Estimates for ideal, clean interfaces

Pnma PtSi(101) on P-3m1 CaCd2Sb2(10-11) by ML-r2SCAN+rVV10 (remark: this method failed a lab check: work of separation) -> W_sep 1.3 J/m^2
P63/mmc TaS2(0001) on Im-3m Ta(100) by ML-r2SCAN+rVV10 -> W_sep 3.2 J/m^2
tetragonal Ni2B(211)/rhombohedral RbErO2(10-14) interface by ML-r2SCAN+rVV10 (remark: this method failed a lab check: work of separation) -> W_sep 1.4 J/m^2
Pb(001) on MgAl2O4(001) (spinel structure) by ML-r2SCAN+rVV10 (remark: this method failed a lab check: a work of adhesion's change between two substrates) -> W_sep 0.4 J/m^2
TiSi2(001) (Fddd)/cubic YMg(111) interface by ML-r2SCAN+rVV10 -> W_sep 2.4 J/m^2
Pm-3m Ti3InN(110) on P4mm PbTiO3(100) by ML-r2SCAN+rVV10 (remark: this method failed a lab check: work of separation) -> W_sep 3.5 J/m^2
tetragonal NbRu(110)/wurtzite-stannite Cu2HgSiS4(110) interface by ML-r2SCAN+rVV10 (remark: this method failed a lab check: work of separation) -> W_sep 2.1 J/m^2
tetragonal Cu2HgSiTe4(001)/tetragonal AgLaOS(102) interface by ML-r2SCAN+rVV10 -> W_sep 0.6 J/m^2
Zr(0001) on a MnP-structured IrSi(011) substrate by ML-r2SCAN+rVV10 (remark: this method has passed no lab check, and failed one on pairs that react) -> W_sep 4.4 J/m^2
body-centered cubic W(110)/hexagonal CdS(10-10) interface by ML-r2SCAN+rVV10 (remark: this method failed a lab check: work of separation) -> W_sep 2 J/m^2
cubic SrTl(110)/cubic CoAl(110) interface by ML-r2SCAN+rVV10 -> W_sep 2.2 J/m^2
orthorhombic WP2(021)/rock-salt ThGe(100) interface by ML-r2SCAN+rVV10 -> W_sep 1.8 J/m^2
CuPd(110) on a TiO2(101) (anatase type) substrate by ML-r2SCAN+rVV10 (remark: this method failed a lab check: a work of adhesion's change between two substrates) -> W_sep 1 J/m^2
Im-3m Cr(110) on Pm-3m ScAl3(111) by ML-r2SCAN+rVV10 -> W_sep 3.2 J/m^2
rhombohedral Bi2Te3(0001)/orthorhombic Sr3As4(010) interface by ML-r2SCAN+rVV10 -> W_sep 0.4 J/m^2
V(110) on a FeB-structured TiB(101) substrate by ML-r2SCAN+rVV10 (remark: this method has passed no lab check, and failed one on pairs that react) -> W_sep 5.1 J/m^2
zircon-type CaCrO4(100)/monoclinic LuNbO4(22-1) interface by ML-r2SCAN+rVV10 -> W_sep 1.1 J/m^2
P6/mmm NbB2(0001) on Fm-3m Ir(111) by ML-r2SCAN+rVV10 -> W_sep 6.2 J/m^2
trigonal BaZnO2(0001)/monoclinic MnPS3(001) interface by ML-r2SCAN+rVV10 -> W_sep 0.5 J/m^2
Sc(0001) on a rhombohedral perovskite-structured LaAlO3(11−20) substrate by ML-r2SCAN+rVV10 (remark: this method failed a lab check: a work of adhesion's change between two substrates) -> W_sep 2.5 J/m^2
tetragonal Nb5Ge3(110)/cubic perovskite RbGeI3(110) interface by ML-r2SCAN+rVV10 (remark: this method failed a lab check: work of separation) -> W_sep 1.5 J/m^2
cubic PrB6(111)/rhombohedral Bi(0001) interface by ML-r2SCAN+rVV10 -> W_sep 0.5 J/m^2
tetragonal MoSi2(110)/hexagonal Nb2AlC(0001) interface by ML-r2SCAN+rVV10 -> W_sep 5 J/m^2
monoclinic LuTaO4(010)/hexagonal BN(0001) interface by ML-r2SCAN+rVV10 -> W_sep 0.3 J/m^2